Rough figures, taken from calculations and perturbed at random

1. zinc-blende GaAs, nearest-neighbor pair of a N_As substitution and a N_As substitution: approximate HSE06 (remark: at or just beyond a band edge in HSE06) ε(0/-2) referenced to the valence band edge 1.85 eV
2. rutile GeO2, empty Ge lattice site in the first coordination shell of interstitial H: approximate HSE06 (remark: v_Ge–H_i can rearrange into a lower defect) CBM-referenced depth of ε(-2/-3) 2.24 eV
3. InGaZnO4 (P2/m), empty Zn lattice site immediately neighbouring the O vacancy, an ordered alloy: approximate HSE06 transition level above valence band (+1/0) 0.22 eV
4. m-HfO2, Nb occupying one Hf site and a single O vacancy on neighbouring sites: approximate HSE06 neutral complex dissociation energy 0.6 eV
5. h-BN, H at an interstitial site adjacent to C substituting for B: approximate HSE06 binding energy for E_F pinned at the conduction band's bottom 0.77 eV
6. diamond cubic Si, extra, interstitial N atom next to an O atom at an interstitial site: approximate HSE06 binding energy in the neutral charge state 0.5 eV
7. hafnon, HfSiO4, complex of Si at a Hf site and a Hf vacancy: approximate HSE06 thermodynamic 0/-1 level above the valence band 1.35 eV
8. HfZrO4 (Pc), N-on-O substitution with the La-on-Zr substitution as its nearest neighbour, an ordered alloy: approximate HSE06 reaction energy gain for La_Zr(-1) + N_O(-1) → La_Zr–N_O(-2) -0.3 eV
9. rutile TiO2, O vacancy paired with interstitial H: approximate HSE06 (remark: sensitive to the host's soft mode; v_O–H_i(+3) may not be converged) binding energy (positive if they attract) (v_O(+2) + H_i(+1) → v_O–H_i(+3)) 0.42 eV
10. Ga2O3 (C2/m), gold migration by the interstitial mechanism, β-phase, charge +1: approximate HSE06 migration barrier (along [0 1 0]) 0.69 eV
11. Ta, F atom at an interstitial site, bcc: approximate r2SCAN migration barrier (in all three dimensions) 0.3 eV
12. fcc Rh, Pt_Rh bound to a nearest-neighbour Rh vacancy: approximate r2SCAN activation energy for migration (in all three dimensions) 2.41 eV
13. rutile SnO2 (P42/mnm), aluminum replacing a tin atom beside aluminum on the tin site: approximate HSE06 association energy for Al_Sn(0) + Al_Sn(0) → Al_Sn–Al_Sn(0) 0.5 eV
14. Ge-I, single Ge vacancy as a nearest neighbour of Sb at a site normally held by Ge: approximate HSE06 binding energy of the pair in charge state -1 1.44 eV
15. zinc-blende InP, Be on In's site next to Cd on In's site: approximate HSE06 energy released by the reaction Be_In(-1) + Cd_In(-1) → Be_In–Cd_In(-2) -0.19 eV
16. 4H-SiC, As_Si-Mg_Si pair: approximate HSE06 transition level below conduction band (+1/0) 2.94 eV
17. β-Si3N4, substitutional Ge on the Si site paired with Ti on the Si sublattice at nearest-neighbour distance: approximate HSE06 (remark: Ge_Si–Ti_Si(-3) has rearranged away from the named sites; some electrons of Ge_Si–Ti_Si(-3) may be the host's own) ε(-1/-3) − E_V 4.88 eV
18. wurtzite GaN, nearest-neighbour pair of a single C atom replacing Ga and a single N vacancy: approximate HSE06 (remark: C_Ga–v_N can rearrange into a lower defect) neutral-state association energy 1.47 eV
19. zircon (ZrSiO4), single Y atom replacing Zr in the first coordination shell of substitutional Y on the Zr site: approximate HSE06 binding energy of the 0 complex -0.07 eV
20. bixbyite Y2O3, Ca on Y's site next to Ge on Y's site: approximate HSE06 E_B (neutral) 4.5 eV
21. wurtzite AlN, C on N's site next to Ga on Al's site: approximate HSE06 binding energy, neutral complex from neutral partners 0.29 eV
22. ZrO2 (P21/c), As(i) in charge state -1, monoclinic: approximate r2SCAN energy barrier for diffusion (excluding formation) (within the (1 0 0) plane) 1.92 eV
23. cuprite Cu2O, Mg_Cu substitution beside Mg on the Cu site: approximate HSE06 (remark: the host may rearrange around Mg_Cu–Mg_Cu(0)) binding energy with pair and constituents neutral 1.56 eV
24. quartz (SiO2) (P3221), missing O atom beside a Mg_Si substitution: approximate HSE06 binding energy associated with Mg_Si(-2) + v_O(0) → Mg_Si–v_O(-2) 0.63 eV
25. Al (Fm-3m), Re_Al–V_Al complex, fcc: approximate r2SCAN (remark: The lowest form has the vacancy as far from the guest as the definition allows, so they may repel, and be kept together only by the definition) migration barrier (in all three dimensions) 2.58 eV
26. α-Al2O3, C on Al's site next to C on Al's site: approximate HSE06 (remark: the host may rearrange around C_Al–C_Al(0); C_Al–C_Al(0) may not be converged) binding energy of the complex formed via C_Al(0) + C_Al(0) → C_Al–C_Al(0) 5.47 eV
27. tungstenite (WS2) (P63/mmc), missing S atom beside Cl on the S site: approximate HSE06 charge-conserving binding energy for Cl_S(+1) + v_S(-1) → Cl_S–v_S(0) 0.85 eV
28. La2O3 (P-3m1), Ar on interstitial sites in the 0 charge state, hexagonal: approximate r2SCAN migration energy (within the (0 0 1) plane) 0.75 eV
29. alpha-BeO, V_O-V_O pair: approximate HSE06 binding energy (positive if they attract) (v_O(0) + v_O(0) → v_O–v_O(0)) -0.05 eV
30. TaN (P-6m2), Ta-site Ag with an adjacent Ta vacancy, WC-type: approximate r2SCAN diffusion barrier (within the (0 0 1) plane) 3.39 eV
31. YOF (R-3m), +2 state of mobile interstitial Pt, rhombohedral: approximate HSE06 (remark: In r2SCAN the search met a form with two or more host atoms on other elements' sites, 2.5 eV under the path's top; The r2SCAN search in 96 sites also met a path whose top is at only about 2.0 eV) migration barrier (within the (0 0 1) plane) 2.94 eV
32. GaSb, Ca atom at an interstitial site, q = +2, zinc-blende: approximate r2SCAN rate-limiting migration barrier (in all three dimensions) 1.02 eV